compound, space group, case, functional, remark, result
triclinic ordered Sr0.5Ca0.5H2, "P-1, no. 2", -, ML-r2SCAN, without LO-TO splitting, highest phonon wavenumber at q = 0 (without LO–TO splitting) 1228 cm⁻¹
trigonal Cu1 K1 Lu2 O4, "P-3m1, no. 164", "neutral vacancy on the O sublattice (V_{O}), O-rich conditions", ML-r2SCAN, -, defect formation energy 5.83 eV